Q: What does ML-r²SCAN+rVV10 give for a-Hf–Si–O–N (35 at.% Hf, 3.5 at.% Si, 30.8 at.% O and 30.8 at.% N) (remark: a learned potential made the glass)?
A: The E-modulus is 165 GPa.

Task: estimate the ML-PBEsol result for hexagonal Ti₆Ga₂B (P6̄2m).
Answer: room-temperature resistivity 51 μΩ·cm

Q: What does ML-r²SCAN give for tetragonal CrFe₁₄Mg (P4/mmm)?
A: The formation energy per atom is 0.06 eV atom⁻¹.

Task: estimate the ML-r²SCAN+rVV10 result for the Al₃Sc(111)/NaTaO₃(120) (orthorhombic perovskite structure) interface (remark: this method failed a lab check).
Answer: W_sep 0.99 J/m²

Task: estimate the ML-r²SCAN result for Ti2Fe3P (P63/mmc).
Answer: estimated band-gap energy 0.00 eV

Q: What does ML-r²SCAN give for a Pt₅Ga₃ contact on ZnS(001)?
A: The specific interfacial energy is 1.01 J/m².

Q: What does ML-r²SCAN+rVV10 give for triclinic C₁₈H₂₀Zn₂I₂V₂O₄S₂ (P1̄)?
A: The effective mass of holes is 10.0 m_0.

Task: estimate the ML-r²SCAN+rVV10 with HSE06 band edges result for the Al₃Sc(111)/LiCl(001) (rock salt structure) interface.
Answer: Ec − EF at the interface 3.82 eV

Task: estimate the ML-r²SCAN result for monoclinic K₂(H₆MoO₆)(MgO₃)₂·2H₂O (P2₁/c).
Answer: bulk modulus B 33.9 GPa

Task: estimate the ML-r²SCAN result for a Hf₃Si₂ contact on CdS(0001).
Answer: specific interfacial energy -0.43 J/m²

Q: What does ML-HSE06+SOC give for the In₀.₅Ga₀.₅As₀.₅₆₂₅P₀.₄₃₇₅–Al₀.₀₆₂₅Ga₀.₉₃₇₅As₀.₇₅P₀.₂₅ heterointerface, pseudomorphic on GaAs(001) (remark: this method failed a lab check)?
A: The valence band offset (first layer relative to the second layer) is 0.04 eV.

Q: What does ML-r²SCAN+rVV10 give for the Nb(110)/PtSi(210) (MnP structure) interface (remark: this method failed a lab check)?
A: The W_sep is 3.73 J/m².